AlFeO3 (R-3), (0001)-oriented surface, from the bulk band edges
functional: ML-HSE
IP: 6.49 eV

ordered In1.5Al0.5O3 (R3), (10-11)-oriented surface, from the bulk band edges
functional: ML-HSE
IP: 7.71 eV

GaFeSiO5 (Pnma), (101)-oriented surface, from the bulk band edges
functional: ML-HSE
IP: 8.40 eV

Ba2B3SbO8 (C2), (100)-oriented surface, from the bulk band edges
functional: ML-HSE
IP: 6.42 eV

SbAs3S6 (P21/m), (10-2)-oriented surface, from the bulk band edges
functional: ML-HSE
IP: 5.62 eV

ordered Mg0.8Zn0.2S (R3m), (10-14)-oriented surface, from the bulk band edges
functional: ML-r2SCAN+rVV10
IP: 6.30 eV

germanium(II) sulfide (Cmc21), (130)-oriented surface, from the bulk band edges
functional: ML-HSE
IP: 5.35 eV

RaTa2O6 (Cmcm), (011) surface, from the bulk band edges
functional: ML-r²SCAN
IP: 6.74 eV

ZnNiP2O8 (C2/m), (10-1)-oriented surface, from the bulk band edges
functional: ML-r²SCAN
IP: 8.17 eV

CeSrF5 (P21/c), (010)-oriented surface, from the bulk band edges
functional: ML-HSE
IP: 6.20 eV

CoTiO3 (R-3), (0001) surface, from the bulk band edges
functional: ML-HSE
IP: 5.83 eV

NiC2N4H2 (Pnnm), (100) surface, from the bulk band edges
functional: ML-r²SCAN
IP: 5.65 eV

TaZnLaSrO6 (P21), (100)-oriented surface, from the bulk band edges
functional: ML-HSE
IP: 7.13 eV

CdSeO4·H2O (C2/c), (110) surface, from the bulk band edges
functional: ML-HSE
IP: 9.04 eV

strontium dialuminate (P63/m), (10-10)-oriented surface, from the bulk band edges
functional: ML-r²SCAN
IP: 6.51 eV

Co3HfO6 (R-3), (10-14)-oriented surface, from the bulk band edges
functional: ML-r²SCAN
IP: 5.88 eV

GaCo2O5 (P-1), (01-1) surface, from the bulk band edges
functional: ML-HSE
IP: 7.76 eV

Sn2InSbTe5 (Cmc21), (110)-oriented surface, from the bulk band edges
functional: ML-r2SCAN+rVV10
IP: 4.87 eV

Ti3Ge7O20 (Cmmm), (100)-oriented surface, from the bulk band edges
functional: ML-HSE
IP: 8.95 eV

Mg3Sr2S5 (Cmc21), (111)-oriented surface, from the bulk band edges
functional: ML-r2SCAN+rVV10
IP: 5.28 eV

Ti2ZnCaO6 (C2/c), (31-4)-oriented surface, from the bulk band edges
functional: ML-r²SCAN
IP: 7.17 eV

NiFeO5As (Pnma), (010)-oriented surface, from the bulk band edges
functional: ML-HSE
IP: 7.75 eV

GaCa11Sb9 (Iba2), (110)-oriented surface, from the bulk band edges
functional: ML-r2SCAN+rVV10
IP: 4.04 eV

silver aluminium telluride (P42mc), (001)-oriented surface, from the bulk band edges
functional: ML-r²SCAN
IP: 5.14 eV